Estimated by a model fitted to DFT

According to estimated r2SCAN, the Cl_O–V_O complex with charge +3 in zircon, ZrSiO4 has a migration barrier of 2.81 eV.
According to surrogate hybrid DFT (HSE06), vanadium diffusing interstitially in GeO2 (space group P42/mnm) (rutile, +3 charge state) has a migration barrier of 1.23 eV.
At the ML-r2SCAN level, O_Ni–V_Ni pair in Ni (space group Fm-3m) (fcc) shows a migration enthalpy of 1.07 eV.
According to estimated HSE06, interstitial Si, q = +1 in zinc-blende GaAs has a migration barrier of 0.88 eV.
At the ML-predicted r2SCAN level, Zr interstitial with charge +2 in ZnTe (zinc-blende) shows a long-range migration barrier of 1.46 eV.
According to ML-predicted r2SCAN, interstitial vanadium diffusion in monoclinic hafnium dioxide (+2 charge state) has a migration barrier of 2.87 eV.
At the estimated HSE06 level, diffusing Mn interstitials, q = +2 in ZrO2 (tetragonal) shows a hopping barrier for long-range diffusion of 2.03 eV.
According to estimated r2SCAN, mobile interstitial Y with charge +3 in 3C-SiC has a migration enthalpy of 2.86 eV.
According to ML-HSE06, Zr on interstitial sites in the +1 charge state in diamond has an energy barrier for diffusion (excluding formation) of 2.91 eV.
At the ML-r2SCAN level, K_Ti with a neighbouring V_Ti in Ti (hcp) shows an energy barrier for diffusion (excluding formation) of 1.22 eV.
At the estimated r2SCAN level, Fe migration by the interstitial mechanism in Cu2O (space group Pn-3m) (cuprite, charge +3) shows a diffusion barrier of 0.55 eV.
According to ML-r2SCAN, P(i) carrying total charge +1 in TiO2 (anatase) has a migration barrier of 1.52 eV.
At the ML-predicted HSE06 level, the -2 state of Be_B with a neighbouring V_B in zinc-blende BAs shows a migration barrier of 3.46 eV.
At the ML-HSE06 level, Re_Zn–V_Zn pair, q = +1 in ZnS (space group F-43m) (zinc-blende) shows a long-range migration barrier of 2.18 eV.
At the ML-r2SCAN level, As_Ta bound to a nearest-neighbour Ta vacancy in TaC (rock-salt) shows a hopping barrier for long-range diffusion of 4.51 eV.
At the ML-estimated HSE06 level, interstitially diffusing Bi with charge -1 in BeO (space group P63mc) (wurtzite) shows a migration barrier of 1.34 eV.
At the surrogate r2SCAN level, substitutional As on the Ti sublattice diffusing with a Ti vacancy in TiSi2 (C54) shows a migration barrier of 3.74 eV.
According to ML-r2SCAN, Cl_i^+3 in rhombohedral LaAlO3 has a hopping barrier for long-range diffusion of 2.04 eV.
According to surrogate HSE06, As interstitial in the -1 charge state in litharge-type SnO has a long-range migration barrier of 0.84 eV.
At the ML-estimated r2SCAN level, Sc on interstitial sites, q = +1 in crystalline InGaZnO4, with Ga and Zn ordered in rows shows a migration barrier of 1.03 eV.
According to ML-estimated r2SCAN, migration of interstitial nitrogen in HfZrO4 (space group Pc) (ordered ferroelectric, charge -1) has a long-range migration barrier of 0.89 eV.
At the ML-predicted HSE06 level, mobile interstitial In in the +1 charge state in ZnO (wurtzite) shows a hopping barrier for long-range diffusion of 0.76 eV.
According to surrogate r2SCAN, La in interstitial configuration in charge state +3 in SiGe, ordered as zinc blende (the real alloy is random) has a hopping barrier for long-range diffusion of 1.46 eV.
According to estimated HSE06, the -1 state of the P interstitial in MoS2 (space group P63/mmc) (bulk 2H) has a hopping barrier for long-range diffusion of 1.06 eV.
At the ML-r2SCAN level, interstitial Ga atoms carrying total charge -1 in Si (diamond-cubic) shows a migration barrier of 0.9 eV.
According to ML-predicted HSE06, mobile interstitial Pd in charge state +2 in Ge (diamond-cubic) has a hopping barrier for long-range diffusion of 0.51 eV.
According to surrogate HSE06, Sn(i), q = +2 in WSe2 (bulk 2H) has a migration barrier of 1.54 eV.
According to estimated r2SCAN, interstitial arsenic diffusion in GaP (space group F-43m) (zinc-blende, charge -1) has a migration enthalpy of 0.85 eV.
At the ML-predicted r2SCAN level, Ga(i) carrying total charge +3 in Si3N4 (space group P63/m) (β-phase) shows a migration energy of 0.1 eV.
At the estimated r2SCAN level, Na(i) carrying total charge +1 in MgO (rock-salt) shows an energy barrier for diffusion (excluding formation) of 1.07 eV.
According to ML-predicted r2SCAN, N in interstitial configuration with charge +3 in θ-Al2O3 has a migration enthalpy of 1.21 eV.
According to ML-r2SCAN, interstitial Mn in charge state +2 in rhombohedral LiTaO3 has an energy barrier for diffusion (excluding formation) of 1.52 eV.